Surrogate-model predictions

The 0 state of interstitial Co in SiC (3C) was studied in ML-r2SCAN, where its migration enthalpy equals 1.92 eV.